# Predictions of a model fitted to DFT for possibly hypothetical materials (not simulated directly)

Ca2Cu7Si (P31m) by ML-r2SCAN => imaginary relative permittivity (2nk) at 633 nm 12.0
Co2Ni4Pt6Sr3 (R3, no. 146) by ML-r2SCAN => ρλ figure of merit along the worst transport axis 32.7 ×10⁻¹⁶ Ω m²